| Compound | Space group | Method | Average electron effective mass [m₀] |
|---|---|---|---|
| tetragonal KCuMoS₄ | No. 82 | ML-r²SCAN | 2.0 |
| rhombohedral In(HCO₂)₃ | No. 167 | ML-r2SCAN+rVV10 | 2.7 |
| triclinic Rb₂VS₃ | No. 2 | ML-r2SCAN+rVV10 | 5 |
| orthorhombic AlSbO₃ | No. 19 | ML-r2SCAN+rVV10 | 1.1 |
| Ca2MgBr6 | C2/m | ML-r2SCAN+rVV10 | 0.6 |
| orthorhombic AcTiSe₃ | No. 36 | ML-r²SCAN | 1.9 |
| monoclinic Ba₂AuP₃ | No. 14 | ML-r2SCAN+rVV10 | 0.7 |
| Li8TiMn7Rh2O19 | P-1 | ML-r2SCAN+U | 3 |
| KGa(CO3)2 | R-3 | ML-r²SCAN | 1.0 |
| triclinic C₈H₁₂O₂ | No. 2 | ML-r2SCAN+rVV10 | 4 |
| TlBiF6 | R-3m | ML-r²SCAN | 0.9 |
| monoclinic SrCa₂TeO₆ | No. 14 | ML-r²SCAN | 0.6 |
| trigonal Fr₂Sn₉I₁₂Cl₁₂ | No. 145 | ML-r2SCAN+rVV10 | 1.0 |
| monoclinic Ta₂O₅ | No. 5 | ML-r²SCAN | 1.3 |
| triclinic CaTeON₂ | No. 1 | ML-r²SCAN | 0.8 |
| B22P3SeS3 | P-3m1 | ML-r²SCAN | 0.7 |
| triclinic C₈H₆BrI₃O | No. 2 | ML-r2SCAN+rVV10 | 3 |
| C24H12In2As4S4 | P-1 | ML-r2SCAN+rVV10 | 2.6 |
| orthorhombic SrPoO₃ | No. 62 | ML-r2SCAN, over all directions | 0.8 |
| triclinic Ca₄Hf₁₄Ta₂O₃₇ | No. 2 | ML-r²SCAN | 6 |
| rhombohedral Sr₃GdScO₆ | No. 160 | ML-r²SCAN | 1.1 |
| TlThI6 | P-1 | ML-r2SCAN+U+rVV10 | 1.9 |
| tetragonal CuMg₃₀SnO₃₂ | No. 123 | ML-r²SCAN | 6 |
| triclinic BaSbH₅I₂O₈ | No. 1 | ML-r2SCAN+rVV10 | 1.5 |